Rough figures, taken from calculations and perturbed at random

approximate HSE06 gives Mg(C)-V(C) in cubic diamond (C) an E(2-/-) - E_VBM of 3.04 eV. approximate HSE06 gives C(O)-Y(Hf) in monoclinic HfO₂ (space group P2₁/c) an E(0/2+) - E_VBM of 3.18 eV. approximate HSE06 predicts that Fe(Ga)-P(N) in GaN has an E(-/0) - E_VBM of 2.27 eV. approximate HSE06 predicts that C(O)-Ca(Zr) in monoclinic ZrO₂ (remark: the host may rearrange around C_O–Ca_Zr(+2); the host may rearrange around C_O–Ca_Zr(+1)) has an E(+/2+) - E_VBM of 2.8 eV. approximate HSE06 predicts that Mg on Si's site next to interstitial F in α-quartz SiO2 (space group P3221) (remark: Mg_Si–F_i(0) can rearrange into a lower defect; Mg_Si–F_i(-1) can rearrange into a lower defect; Mg_Si–F_i can rearrange into a lower defect) has an E(-/0) - E_VBM of 1.5 eV. approximate HSE06 gives a defect pair of a Sc substitutional on Si and a vanadium substitutional on Si in 4H-SiC an E(2-/-) - E_VBM of 2.4 eV. approximate HSE06 predicts that Zr(Y)-Oᵢ in bixbyite Y₂O₃ has an E(-/+) - E_VBM of 1.08 eV. approximate HSE06 predicts that V(O)-Hᵢ in beta-Ga₂O₃ (remark: the atom fills the vacancy) has an E(+/3+) - E_VBM of 1.98 eV.